Predictions of a model fitted to DFT for possibly hypothetical materials

Q: What does ML-r2SCAN+rVV10 give for Cl$_{14}$H$_{10}$S$_5$ in P$\bar{1}$, no. 2?
A: The energy separation between the two highest valence bands is 0.009 eV.

Q: What does ML-r2SCAN give for MoSc2NpO8 in C2/m?
A: The energy separation between the two highest valence bands is 0.254 eV.

Task: estimate the ML-r2SCAN result for Li$_{12}$Ti$_3$Cd$_6$Pb$_3$O$_{26}$ in R3, no. 146.
Answer: energy separation between the two highest valence bands 0.009 eV

Q: What does ML-r2SCAN+rVV10 give for C$_3$H$_5$N$_7$O$_7$ in Pc, no. 7?
A: The energy separation between the two highest valence bands is 0.000 eV.

Q: What does ML-r2SCAN give for the Mg-In-Fe compound Mg$_8$In$_3$Fe$_9$ in P$\bar{4}$c2, no. 116?
A: The energy separation between the two highest valence bands is 0.018 eV.

Q: What does ML-r2SCAN give for RhZn2GaS4 in Pmc21?
A: The energy separation between the two highest valence bands is 0.003 eV.

Q: What does ML-r2SCAN give for the lanthanum niobium oxide LaNbO$_4$ in I4$_1$/amd, no. 141?
A: The energy separation between the two highest valence bands is 0.009 eV.

Q: What does ML-r2SCAN+rVV10 give for PtCs10S10 in Pbam?
A: The energy separation between the two highest valence bands is 0.001 eV.